Machine-learned estimates follow: all values approximate what the named method would give, and none is a calculation or measurement. Some random noise has been added.

The dopant segregation energy that ML-predicted r2SCAN assigns to the boron interstitial at the ZrGe2/SiGe(110) interface (remark: an idealized interface) is -3.7 eV.
Q: What is the ML-predicted r2SCAN bulk-to-interface segregation energy for the phosphorus-on-Si substitution sitting between the Nb film and the SiGe(001) surface (remark: an idealized interface)? A: -1.54 eV.
For the interfacial dopant segregation energy for one vanadium atom in an interstitial position at the Si(111) face beneath a layer of ScIr (remark: an idealized interface), the ML-predicted r2SCAN value is -2.2 eV.
Note on boron substituting for Si at the plane of contact between NbIr and Si(110) (remark: an idealized interface): segregation energy (dopant energy at the best interface site minus that inside the semiconductor) with ML-predicted r2SCAN is -0.57 eV.
Within the ML-predicted r2SCAN approximation, the segregation energy (negative when the best interface site is more stable than a site inside the semiconductor) for the tantalum interstitial at the interface of Si(111) with an overlayer of Ta5Si3 (relaxed from COD 1528331) (remark: an idealized interface) takes the value -2.2 eV.
ML-predicted r2SCAN predicts the interface segregation energy (lowest-energy interface site minus semiconductor bulk site) for the Ru_i defect at the interface of WNi4 on Si(001) (remark: an idealized interface) to be -1.8 eV.
This section concerns nickel at an interstitial site at the Si(111) face beneath a layer of TaCr2 (relaxed from COD 1527318) (remark: an idealized interface), whose bulk-to-interface transfer energy (dopant energy at the best interface site minus that in the semiconductor) in ML-predicted r2SCAN is -1.72 eV.
The short answer is that the ML-predicted r2SCAN segregation energy per dopant atom for an interstitial ruthenium atom at the Ge(001) face beneath a layer of VRh (relaxed from COD 1523175) (remark: an idealized interface) is -1.9 eV.
The ML-predicted r2SCAN number for the dopant segregation energy of the Mn_i defect in the interfacial region of a-Ga2O3/Si(001) (remark: an idealized interface; a learned potential made the glass) is 0.4 eV.
Applied to indium at a site normally held by Si at the interface of Si(110) with an overlayer of HfZn2 (remark: an idealized interface), ML-predicted r2SCAN gives the segregation energy per atom (most stable interface position minus a position inside the semiconductor) as -1.9 eV.
Next is interstitial carbon at the interface between Tl and Ge(111) (remark: an idealized interface), where ML-predicted r2SCAN puts the dopant segregation energy (best interface site relative to the semiconductor interior, negative if the interface is preferred) at -0.79 eV.
System: the ErAs (rock salt)/Si(001) heterointerface hosting a single boron interstitial (remark: an idealized interface); functional: ML-predicted r2SCAN; interface segregation energy: about -2.90 eV.
For the bulk-to-interface transfer energy (dopant energy at the best interface site minus that in the semiconductor) for carbon at an interstitial site at the interface of In on Ge(111) (remark: an idealized interface), the ML-predicted r2SCAN value is about -1.6 eV.
With the ML-predicted r2SCAN functional, the segregation energy for the boron-on-Ge substitution located at the Ge(111)/Na boundary (remark: an idealized interface) works out to -0.3 eV.
The ML-predicted r2SCAN segregation energy (final minus initial energy as the dopant leaves the semiconductor interior for the best interface site) for V3Ge on SiGe(001) with one zinc atom in an interstitial position at the interface (remark: an idealized interface) is about -2.30 eV.
The segregation energy per dopant atom that ML-predicted r2SCAN assigns to interstitial tantalum at the junction of PdGe and Si(001) (remark: an idealized interface) is -2.2 eV.
Our ML-predicted r2SCAN estimate of the interface segregation energy (lowest-energy interface site minus semiconductor bulk site) for the Hf5Ge3/Si(110) heterointerface hosting a substitutional carbon atom (remark: an idealized interface) is about -2.0 eV.
Evaluating the segregation energy per dopant atom for the C_i defect at the V3Ge/SiGe(001) interface (remark: an idealized interface) with ML-predicted r2SCAN gives -3.06 eV.
